Surrogate-model predictions

[surrogate r2SCAN+rVV10] fcc Al (100) grown on tetragonal ZnSiAs₂ (100) (remark: this method failed a lab check: work of separation): work of separation = 1 J/m²
[surrogate r2SCAN+rVV10] hexagonal Hf₃Al₃C₅ (0001) grown on rhombohedral NaHF₂ (01-12) (remark: this method failed a lab check: work of separation): work of separation = 1.1 J/m²
[surrogate r2SCAN+rVV10] Fm-3m Ag(100) on Fm-3m LiF(100) (remark: this method failed a lab check: work of separation): work of separation = 0.4 J/m²
[surrogate r2SCAN+rVV10] cubic NbO (100) grown on rhombohedral Ni₃S₂ (10-11): work of separation = 2.9 J/m²
[surrogate r2SCAN+rVV10] cubic CdS (110) grown on rhombohedral CaPdF₆ (01-12): work of separation = 0.6 J/m²
[surrogate r2SCAN+rVV10] pyrochlore La₂Zr₂O₇ (110) grown on orthorhombic ThSe₂ (101): work of separation = 0.6 J/m²
[surrogate r2SCAN+rVV10] trigonal TiS₂ (0001) grown on rhombohedral CaPtF₆ (01-12): work of separation = 0.2 J/m²
[surrogate r2SCAN+rVV10] P-3m1 SnSe2(0001) on Cmcm DyCl3(021): work of separation = 0.1 J/m²
[surrogate r2SCAN+rVV10] cubic ScAl₃ (110) grown on tetragonal YSi₂ (001): work of separation = 2.5 J/m²
[surrogate r2SCAN+rVV10] Cu (111) in contact with Y₂Si₂O₇ (110) (thortveitite structure) (remark: this method failed a lab check: a work of adhesion's change between two substrates): work of separation = 1 J/m²
[surrogate r2SCAN+rVV10] tetragonal Sn (100) grown on rhombohedral Bi₄Se₃ (0001): work of separation = 0.5 J/m²
[surrogate r2SCAN+rVV10] orthorhombic Si₂CN₄ (100) grown on β-PbF₂ (110): work of separation = 1 J/m²